Estimates for ideal, clean interfaces

1. ilmenite-type CaSnO3(0001) with a V2AlC(0001) overlayer: ML-predicted r2SCAN+rVV10 (remark: this method failed a lab check: work of separation) W_sep 0.6 J/m2
2. ZnSe(100) with a CaHBr(001) overlayer: ML-predicted r2SCAN+rVV10 W_sep 0.4 J/m2
3. TmMg(110) with an Ir3Ge7(110) overlayer: ML-predicted r2SCAN+rVV10 W_sep 3.1 J/m2
4. Fm-3m Au(110) on I4/m Ta4N5(100): ML-predicted r2SCAN+rVV10 W_sep 2.2 J/m2
5. Ti-terminated 211 MAX-structured Ti2AlC(0001)/Ce(111) interface: ML-predicted r2SCAN+rVV10 (remark: this method has passed no lab check, and failed one on pairs that react) W_sep 3 J/m2
6. RbTbSe2(10-11) with an As(0001) overlayer: ML-predicted r2SCAN+rVV10 (remark: this method failed a lab check: work of separation) W_sep 0.2 J/m2
7. BaSnF6(01-12) with a VNi3(001) overlayer: ML-predicted r2SCAN+rVV10 (remark: this method failed a lab check: work of separation) W_sep 1 J/m2
8. UO3(110) with an YAg(110) overlayer: ML-predicted r2SCAN+rVV10 (remark: this method failed a lab check: work of separation) W_sep 2.6 J/m2
9. TiN(100) with a LaTe(100) overlayer: ML-predicted r2SCAN+rVV10 W_sep 1 J/m2
10. NbAs(101) with a Fe(110) overlayer: ML-predicted r2SCAN+rVV10 W_sep 3.7 J/m2
11. Er(10-10) with a ZrSi(111) overlayer: ML-predicted r2SCAN+rVV10 W_sep 2.7 J/m2
12. I4/mmm TiGa3(001) on P-3m1 Er2O2Se(01-11): ML-predicted r2SCAN+rVV10 (remark: this method failed a lab check: work of separation) W_sep 1.3 J/m2
13. Ba3MgNb2O9(0001) with an Al(111) overlayer: ML-predicted r2SCAN+rVV10 (remark: this method failed a lab check: work of separation) W_sep 1.3 J/m2
14. Sc2C(01-11) with a CuAl(11-2) overlayer: ML-predicted r2SCAN+rVV10 W_sep 2.7 J/m2
15. Er(0001) with a Ti(10-11) overlayer: ML-predicted r2SCAN+rVV10 W_sep 3.1 J/m2
16. fluorite-structured CdF2(110)/Pb(001) interface: ML-predicted r2SCAN+rVV10 (remark: this method failed a lab check: a work of adhesion's change between two substrates) W_sep 0.6 J/m2
17. LaBr3(10-10) with an Al(110) overlayer: ML-predicted r2SCAN+rVV10 (remark: this method failed a lab check: work of separation) W_sep 0.3 J/m2
18. Al(100) with a Cr3C2(001) overlayer: ML-predicted r2SCAN+rVV10 W_sep 3.9 J/m2
19. ScAlN2(100) [wurtzite (11-20)] with a CaTi2O4(010) overlayer: ML-predicted r2SCAN+rVV10 (remark: this method failed a lab check: work of separation) W_sep 2.5 J/m2
20. Sm(0001) with a HfIr3(111) overlayer: ML-predicted r2SCAN+rVV10 W_sep 4 J/m2
21. cubic La(100) with a SrNb4O6(001) overlayer: ML-predicted r2SCAN+rVV10 W_sep 1.9 J/m2
22. Fd-3m LaRh2(111) on Fm-3m SnTe(111): ML-predicted r2SCAN+rVV10 (remark: this method failed a lab check: work of separation) W_sep 2.9 J/m2
23. Sb(01-15) with a Mo5Si3(110) overlayer: ML-predicted r2SCAN+rVV10 W_sep 2.3 J/m2
24. CoAsS(010) with a WO3(001) overlayer: ML-predicted r2SCAN+rVV10 W_sep 0.9 J/m2